Estimates, from a fitted model

# ML-estimated band gap [eV]; ML-estimated total thermal conductivity [W/(cm K)]; ML-estimated shear modulus [GPa]
TlTb$_{0.95}$Dy$_{0.05}$S$_2$ 2.0, 0.0110, 26
Pb$_{0.94}$Ba$_{0.06}$Se 0.31, 0.0128, 26
Al$_{1.88}$Eu$_{0.12}$O$_3$ 4.5, 0.094, 120
CsLaP$_2$S$_6$ 3.7, 0.0082, 12
CoSb$_{1.9}$S$_{0.1}$ 0.17, 0.0388, 66
Tm3Mo(BrO2)3 2.7, 0.0182, 31
Ti3Br4 1.2, 0.0133, 17
Fe$_2$AsSe$_{11}$Br$_3$ 1.3, 0.0114, 10
Sr$_3$Bi$_{1.06}$N$_{0.97}$O$_{0.0485}$S$_{0.0015}$ 0.9, 0.0148, 38
Sb0.25InAs0.75 0.20, 0.080, 27
Zn1.8Ni0.2Os2O7 [Fd-3m] 0.28, 0.0477, 69
KAg$_2$SbSe$_4$ 1.6, 0.00463, 10
Al$_{0.9}$Ga$_{0.1}$As$_{0.32}$Sb$_{0.68}$ 1.5, 0.100, 34
Ca$_2$MnP$_2$ 1.3, 0.0324, 36
BaMn$_5$S$_6$ 2.1, 0.0155, 24
Na$_2$Zn(SiS$_3$)$_2$ 3.7, 0.0139, 15
Sc$_{0.04}$Cu$_{0.15}$Bi$_{1.96}$Se$_3$ 0.63, 0.0062, 18
Na$_3$Nb$_2$PSe$_{11}$ 1.6, 0.0087, 11
Nd0.95B0.05Co3O6 1.1, 0.0413, 61
Al$_{0.77}$Ga$_{0.23}$As$_{0.9}$Sb$_{0.1}$ 1.9, 0.118, 41
CaHfSe3 1.5, 0.0131, 31
Hg$_3$AsS$_4$Cl$_{0.9}$F$_{0.1}$ 2.4, 0.00426, 15
Na2Cd0.95Hg0.05SnS4 2.5, 0.0199, 10
Ca$_2$BeGe$_2$S$_6$O 3.5, 0.0143, 23
AlSn$_{0.75}$Si$_{0.25}$Te$_3$ [P-31m] 0.9, 0.0062, 14
SrFeTe 1.1, 0.0227, 24
CuLa2Ge2S8 2.3, 0.0096, 26
Bi3.85Fe0.15BrCl3O4 2.6, 0.0097, 25
Be0.07Ba0.93S 3.6, 0.0215, 25
FeAgGeO4 2.2, 0.0258, 39
SnH$_5$CI$_{2.49}$Cl$_{0.51}$N$_2$ 1.8, 0.0107, 5.5
BaCu$_2$GeO$_4$ [Ama2] 2.5, 0.0161, 33